Estimated by a model fitted to DFT

Fm-3m Ir(110) on Pm-3m LaMg(110)
functional: surrogate r²SCAN+rVV10
ideal work of separation (W_sep): 4.6 J/m²